Machine-learning estimates for real and hypothetical materials (not calculations).

## cubic vacancy-ordered double perovskite rubidium hexaiodotellurate
ML-r²SCAN+rVV10 results
hole effective mass mp*: 1.1 m_e

## YScOSe2 in Pnma
ML-r²SCAN, without spin-orbit coupling, averaged at 300 K, over all directions results
mean hole effective mass mh*: 0.6 m_e

## K₃GdI₆ in C2
ML-r²SCAN+rVV10 results
hole effective mass mp*: 3 m_e

## C₁₄H₁₂F₂N₆O₂S in P1̄
ML-r²SCAN+rVV10 results
hole effective mass mp*: 11 m_e

## Sr2Tl3Cd4Fe3O15 in P3m1
ML-r²SCAN+U results
hole effective mass mp*: 1.9 m_e

## NiTiSnO2(SbO4)2 in P-1
ML-r²SCAN+rVV10, averaged at 300 K results
mean hole effective mass mh*: 5 m_e

## Ba₃LaSc₅MoO₁₅ in P4̄m2
ML-r2SCAN meta-GGA results
hole effective mass mp*: 2.1 m_e

## K₁₂Lu₃ScGe₈O₂₈ in P6₃/mmc
ML-r2SCAN meta-GGA results
hole effective mass mp*: 5 m_e